Surrogate-model predictions

ML-predicted r²SCAN+rVV10 predicts that the interface between AgMg (110) and Ti₅Si₃ (10−10) (Mn5Si3 structure) (remark: this method has passed no lab check, and failed one on pairs that react) has a reversible work per unit area to separate the interface into two free surfaces of 2.21 J/m^2.
ML-predicted r²SCAN+rVV10 gives PrHg (100) [Pm-3m] grown on Cu₁₅Si₄ (110) [I-43d] a work per unit area to separate the interface into two free surfaces of 2.89 J/m^2.
ML-predicted r²SCAN+rVV10 gives MgAg (110) [Pm-3m] grown on CaO (100) [Fm-3m] (remark: this method failed a lab check: work of separation) a work per unit area to separate the interface into two free surfaces of 0.72 J/m^2.
ML-predicted r²SCAN+rVV10 predicts that Mg₃Sb₂ (10-11) [P-3m1] grown on BeAl₂O₄ (100) [Pnma] has a work per unit area to separate the interface into two free surfaces of 2.02 J/m^2.
ML-predicted r²SCAN+rVV10 gives TbZn (110) [Pm-3m] grown on B₆P (10-11) [R-3m] (remark: this method failed a lab check: work of separation) a work per unit area to separate the interface into two free surfaces of 3.29 J/m^2.
ML-predicted r²SCAN+rVV10 predicts that YB₂ (11-20) [P6/mmm] grown on HfGe₂ (010) [Cmcm] has a work per unit area to separate the interface into two free surfaces of 3.02 J/m^2.
ML-predicted r²SCAN+rVV10 gives MnAs (10-10) [P6₃/mmc] grown on Pd₄S (110) [P-42₁c] a work per unit area to separate the interface into two free surfaces of 2.54 J/m^2.
ML-predicted r²SCAN+rVV10 predicts that ZrB₁₂ (111) [Fm-3m] grown on NiSi₂ (111) [Fm-3m] has a work per unit area to separate the interface into two free surfaces of 2.79 J/m^2.
ML-predicted r²SCAN+rVV10 gives the interface between V (110) and Ta-ended TaN (10−12) (tungsten carbide structure) (remark: this method has passed no lab check, and failed one on pairs that react) a reversible work per unit area to separate the interface into two free surfaces of 4.3 J/m^2.
ML-predicted r²SCAN+rVV10 gives I4/m Zr5Te4(100) on I-4 ZnAl2Se4(001) (remark: this method failed a lab check: work of separation) a work per unit area to separate the interface into two free surfaces of 0.59 J/m^2.
ML-predicted r²SCAN+rVV10 predicts that Fm-3m Cu(111) on Pnma SrCaSn(001) (remark: this method failed a lab check: work of separation) has a work per unit area to separate the interface into two free surfaces of 1.74 J/m^2.
ML-predicted r²SCAN+rVV10 gives TiSi₂ (010) [Cmcm] grown on Rh (111) [Fm-3m] a work per unit area to separate the interface into two free surfaces of 5.12 J/m^2.
ML-predicted r²SCAN+rVV10 gives Ru (0001) [P6₃/mmc] grown on TiSi (110) [Pnma] a work per unit area to separate the interface into two free surfaces of 4.23 J/m^2.
ML-predicted r²SCAN+rVV10 gives CuSe₂ (010) [Pnnm] grown on In (110) [I4/mmm] a work per unit area to separate the interface into two free surfaces of 0.85 J/m^2.
ML-predicted r²SCAN+rVV10 gives Pt₃Ge (211) [I4/mcm] grown on SiSe₂ (010) [Ibam] (remark: this method failed a lab check: work of separation) a work per unit area to separate the interface into two free surfaces of 0.69 J/m^2.
ML-predicted r²SCAN+rVV10 gives Pd₄Se (001) [P-42₁c] grown on GaN (10-10) [P6₃mc] (remark: this method failed a lab check: work of separation) a work per unit area to separate the interface into two free surfaces of 2.33 J/m^2.
ML-predicted r²SCAN+rVV10 gives P4/nmm LaCuOSe(102) on F-43m Li2AgSb(110) a work per unit area to separate the interface into two free surfaces of 0.9 J/m^2.
ML-predicted r²SCAN+rVV10 predicts that Na(110) on TiSi2(001) (C49 structure) (remark: this method has passed no lab check, and failed one on pairs that react) has a reversible work per unit area to separate the interface into two free surfaces of 1.03 J/m^2.
ML-predicted r²SCAN+rVV10 gives W (110) [Im-3m] grown on B₁₃C₂ (01-12) [R-3m] a work per unit area to separate the interface into two free surfaces of 5.36 J/m^2.
ML-predicted r²SCAN+rVV10 predicts that MgAu (110) [Pm-3m] grown on Ca (100) [Fm-3m] has a work per unit area to separate the interface into two free surfaces of 1.65 J/m^2.
ML-predicted r²SCAN+rVV10 predicts that AgScSe₂ (10-14) [P-3m1] grown on BaO₂ (001) [I4/mmm] has a work per unit area to separate the interface into two free surfaces of 0.6 J/m^2.
ML-predicted r²SCAN+rVV10 predicts that Fddd RuAl2(001) on I4/mmm Th2N2Te(103) has a work per unit area to separate the interface into two free surfaces of 1.52 J/m^2.
ML-predicted r²SCAN+rVV10 gives the interface between Al (001) and YAlO₃ (010) (orthorhombic perovskite structure) (remark: this method failed a lab check: a work of adhesion's change between two substrates) a reversible work per unit area to separate the interface into two free surfaces of 2.3 J/m^2.
ML-predicted r²SCAN+rVV10 predicts that Ti₂O (10-10) [P-3m1] grown on BeSiN₂ (010) [Pna2₁] (remark: this method failed a lab check: work of separation) has a work per unit area to separate the interface into two free surfaces of 3.35 J/m^2.